Values estimated by a neural network for possibly hypothetical materials:

ML-r2SCAN gives La₃Co₂Ba [P4/mmm] a reflectance at 650 nm of 53.4 %. ML-r2SCAN gives Mg₂Pd₄Mn [Immm] an energy of cohesion of 3.85 eV per atom. ML-r2SCAN gives Si₃Cu₂ [P3̄m1] an optical absorption per unit volume of a small spherical particle in water between 700 and 1350 nm of 4.63 μm²/μm³. ML-r2SCAN gives BaSr₅Al₂BiF₂₁ [P1̄] a lower limit of lattice thermal conductivity of 0.92 W/mK. ML-r2SCAN gives Zr₁₂PtAl₃ [P4/mmm] a light transmittance τ_v of a 10 nm layer of 20.7 %. ML-r2SCAN predicts that BiVO3 [Pnma] has a C11 of 288 GPa. ML-r2SCAN predicts that CuIrSi₂ [Immm] has a reflectance at the local minimum of the reflection spectrum of 40.4 %. ML-HSE06 predicts that MgCrO3 [R-3] has an energetic preference for ferromagnetism over the lowest-lying alternative ordering of 5 meV per magnetic atom. ML-r²SCAN+rVV10 shifted to the HSE06 gap gives RbBeScTe₃ [Cmcm] an optical birefringence (λ → ∞) of 0.31. ML-r2SCAN gives NaZn13 [Fm-3c] an imaginary part of the interband dielectric function at 3 eV of 16.8. ML-r²SCAN+rVV10 shifted to the HSE06 gap gives CsCdP [P4/nmm] a theoretical maximum power conversion efficiency of a 0.5 μm thick solar cell from direct absorption of 22.1 %. ML-r2SCAN predicts that Ni₅Ga₂Al [I4/mmm] has a reflectance at 633 nm of 61.5 %.